ML estimates for materials that may not exist (not calculations).

Q: What does ML-DFT-r2SCAN give for Sn3NpNa4SeF11 [C2/c]?
A: The E_form is -2.78 eV/atom.

Task: estimate the ML model of a dielectric-dependent hybrid + spin-orbit coupling result for a lead titanate/strontium germanate heterostructure, strained to NaSbO3 (001) (remark: this method failed a lab check).
Answer: CBM of SrGeO3 relative to PbTiO3 -1.22 eV